Ru3 Si1 (I-4) / ML-DFT-r2SCAN / mass density: 10.4 g cm⁻³